Formula	Theory	Remark	Young's modulus [GPa]
amorphous Ti46Si29Nb21Ta4 oxide	ML-r²SCAN+rVV10	a learned potential made the glass	82
a-BN (atomic ratio B:N = 58:42)	ML-r²SCAN	a learned potential made the glass; the modulus is about 15% above a fully relaxed glass's	175
a-Mg₅₃.₃O₃₃.₆N₁₃.₁	ML-r²SCAN+rVV10	a learned potential made the glass	115
amorphous Ta60Mg40 oxide	ML-r²SCAN+rVV10	a learned potential made the glass	106
amorphous La52S48 oxide	ML-r²SCAN+rVV10	a learned potential made the glass	55
amorphous Mg77N23 at 2.123 g/cm³	ML-r²SCAN+rVV10	a learned potential made the glass	67
a-Hf₂₉.₆Si₂.₄Sc₁.₇O₆₆.₄	ML-r²SCAN+rVV10	a learned potential made the glass	145
a-FeSiP (atomic ratio Fe:Si:P = 60:9:31)	ML-r²SCAN	a learned potential made the glass; the modulus is about 15% above a fully relaxed glass's	160